Machine-learning estimates for materials that may not exist

crystal & symmetry & case & functional & remark & result \\
\hline
Ga (010) in contact with Pt$_{2}$Si (101) (ThH2 type) & - & - & ML-r2SCAN+rVV10 & this method failed a lab check & work of interfacial separation per unit area 2.45 J/m² \\
Bi$_{4}$Zn$_{3}$Y$_{3}$Li$_{3}$O$_{15}$ & #4 & - & ML-r²SCAN & - & r2SCAN electronic dielectric constant 4.46 \\
La$_{2}$Hf$_{2}$O$_{7}$ (110)/BaO$_{2}$ (001) heterointerface & - & - & ML-r2SCAN+rVV10 with HSE06 band edges & - & valence-band offset (film minus the substrate) -0.86 eV \\
Sc3Fe3Ni14Sn3Pd & Pmn21 & - & ML-HSE06 & - & predicted E$_{gap}$ 0.00 eV \\
ordered Ga$_{0.25}$Al$_{0.75}$As & #215 & migration of the aluminum interstitial, ion charge: 3, path: the easiest & ML-HSE06 on a learned potential's paths & - & migration barrier 1.21 eV \\
GaP (001)–NbPd$_{3}$ interface & - & - & ML-r2SCAN with HSE06 band edges & this method failed a lab check & n-type Schottky barrier 1.17 eV \\
Au (111)/CaGa$_{2}$As$_{2}$ (10-14) & - & - & ML-r2SCAN+rVV10 with HSE06 band edges & this method failed a lab check & n-type Schottky barrier 0.85 eV \\
β-Al0.75In0.25GaO3/β-Al1.25In0.25Ga0.5O3 on β-Al0.5Ga1.5O3(−201) & - & - & an ML model of a dielectric-dependent hybrid with spin–orbit coupling & this method failed a lab check & valence-band offset (first layer minus the second layer) 0.18 eV \\
Fe-P-Si metallic glass (24 at.% P and 7 at.% Si, balance Fe) & - & - & ML-r²SCAN & a learned potential made the glass & E$_{form}$ -0.16 eV atom⁻¹ \\
UK$_{2}$O$_{4}$ & #139 & samarium-on-uranium substitution (SmU), in the growth that favours it most & ML-r2SCAN with HSE06 band edges & further charges may be stable & formation energy with the Fermi level at midgap 2.68 eV \\
crystalline TiWN$_{2}$/a-HfO$_{2}$, with 4.5 O/nm² at the interface & - & - & ML-r²SCAN & a learned potential made the glass & unrelaxed work of adhesion 4.66 J/m² \\
C9H7BN10 & P-1 & - & ML-r2SCAN+D4 & - & predicted E$_{gap}$ 3.51 eV \\